Estimates for ideal, clean interfaces

Calculations on β-Ta2N(10-10) on top of ζ-Fe2N-type W2C(010) with ML-predicted r2SCAN+rVV10 yield a work of separation of 7.2 J/m².
Calculations on orthorhombic Pd3S(110) on top of trigonal BeF2(10-11) with ML-predicted r2SCAN+rVV10 (remark: this method failed a lab check: work of separation) yield a work of separation of 0.5 J/m².
Calculations on Ir(001) in contact with NbO(110) (niobium monoxide structure) with ML-predicted r2SCAN+rVV10 (remark: this method has passed no lab check, and failed one on pairs that react) yield a work of separation of 4.2 J/m².
With ML-predicted r2SCAN+rVV10, we obtain for cubic YB12(111) on top of cubic HoTl(110) a work of separation of 3.2 J/m².